Estimated by a model fitted to DFT

ML-predicted r2SCAN+rVV10 gives a hexagonal LaCu2(0001)/orthorhombic SiS2(100) stack (remark: this method failed a lab check: work of separation) a separation work of 1.32 J m⁻².

ML-predicted r2SCAN+rVV10 gives an orthorhombic Pt3Ge2(101)/hexagonal CdSe(11-20) stack (remark: this method failed a lab check: work of separation) a separation work of 0.94 J m⁻².

ML-predicted r2SCAN+rVV10 predicts that a MgCu2-type YNi2(111)/B3 AlSb(111)B stack (remark: this method failed a lab check: work of separation) has a separation work of 3.08 J m⁻².

ML-predicted r2SCAN+rVV10 gives an orthorhombic PtGe(001)/PuBr3-type DyCl3(010) stack (remark: this method failed a lab check: work of separation) a separation work of 0.41 J m⁻².

ML-predicted r2SCAN+rVV10 gives a face-centered cubic Al(111)/CrB-type NiB(111) stack a separation work of 2.55 J m⁻².

ML-predicted r2SCAN+rVV10 predicts that P21/m ZrTe3(10-1) on P6/mmm AlB2(0001) has a separation work of 0.99 J m⁻².

ML-predicted r2SCAN+rVV10 gives a tetragonal Ni2B(101)/rhombohedral NaYS2(10-14) stack (remark: this method failed a lab check: work of separation) a separation work of 1.5 J m⁻².

ML-predicted r2SCAN+rVV10 gives P-6m2 MoP(10-11) on P-62m SrAs(10-10) (remark: this method failed a lab check: work of separation) a separation work of 2.16 J m⁻².

ML-predicted r2SCAN+rVV10 gives Fm-3m Cu(100) on P21/m Nb2Se3(10-1) a separation work of 1.4 J m⁻².

ML-predicted r2SCAN+rVV10 predicts that Pnnm PtGe2(010) on Pnma PdGe(111) has a separation work of 2.06 J m⁻².

ML-predicted r2SCAN+rVV10 gives Mo(110) on a WO3(−101) (monoclinic tungsten trioxide structure) substrate (remark: this method failed a lab check: a work of adhesion's change between two substrates) an ideal work of separation (W_sep) of 1.37 J m⁻².

ML-predicted r2SCAN+rVV10 predicts that a hexagonal Ti(10-11)/tetragonal MnIr(110) stack has a separation work of 5.1 J m⁻².

ML-predicted r2SCAN+rVV10 predicts that a hexagonal ScB2(10-11)/tetragonal SnF4(001) stack (remark: this method failed a lab check: work of separation) has a separation work of 1.96 J m⁻².

ML-predicted r2SCAN+rVV10 predicts that a hexagonal Hf(10-10)/B35 CoSn(20-21) stack has a separation work of 3.64 J m⁻².

ML-predicted r2SCAN+rVV10 gives a hexagonal La(0001)/tetragonal Cu2ZnGeSe4(101) stack (remark: this method failed a lab check: work of separation) a separation work of 2.59 J m⁻².

ML-predicted r2SCAN+rVV10 gives P-3m1 BaMg2P2(10-11) on Fm-3m CsF(100) a separation work of 0.65 J m⁻².